A fitted model's guesses for possibly hypothetical materials

## CsHgAsSe3(130) surface (Cmc2_1)
ML-r²SCAN results
surface energy: 0.18 J/m2

## Ti2TaW(101) surface (Imma)
ML-r²SCAN results
surface energy: 2.45 J/m2

## NaBN(101) surface (Immm)
ML-r²SCAN+rVV10 results
surface energy: 0.42 J/m2

## SrNi3Cu9 (C2/m), (001) surface
ML-r²SCAN results
surface energy: 1.40 J/m2

## In8Te5Se5 (P2/m), (001) surface
ML-r²SCAN results
surface energy: 0.13 J/m2

## Na3Si2B6(01-14) surface (P-3m1)
ML-r²SCAN+rVV10 results
surface energy: 1.10 J/m2

## Mn5Co3(221) surface (Cmmm)
ML-r²SCAN results
surface energy: 2.30 J/m2

## Ga2Ti5As3(01-18) surface (R-3m)
ML-r²SCAN results
surface energy: 1.34 J/m2

## Ni2V2O7 (nickel pyrovanadate) (P2_1/c), (010) face
ML-r²SCAN+rVV10 results
surface energy: 0.95 J/m2

## Sr4ZnHg6O8(001) surface (I4)
ML-r²SCAN+rVV10 results
surface energy: 0.67 J/m2

## Ho2SnS (I41/amd), (110) surface
ML-r²SCAN results
surface energy: 0.80 J/m2

## C24H32O5(001) surface (P1)
ML-r²SCAN+rVV10 results
surface energy: 0.09 J/m2

## HfAu2Zn3(21-31) surface (P6/mmm)
ML-r²SCAN results
surface energy: 1.37 J/m2

## Rb2Th2Se5(130) surface (Cmcm)
ML-r²SCAN+rVV10 results
surface energy: 0.47 J/m2

## Cu2ZnSiSe2S2(100) surface (C2)
ML-r²SCAN results
surface energy: 0.42 J/m2

## Be9SnB2P3(11-23) surface (P6_3/mmc)
ML-r²SCAN results
surface energy: 0.87 J/m2